Compound  Functional  Remark  Formation energy [eV/atom]
amorphous SiYON (28.2 at.% Si, 11 at.% Y, 36.5 at.% O and 24.3 at.% N)  ML-r²SCAN  a learned potential made the glass  -2.36
amorphous Al37Y33As30 oxide  ML-r²SCAN  a learned potential made the glass  -3.01
amorphous Y61Te39 oxide  ML-r²SCAN  a learned potential made the glass  -2.69
amorphous Si-Mg-Ti-O (cation ratio Si:Mg:Ti = 83:11:6)  ML-r²SCAN  a learned potential made the glass  -2.91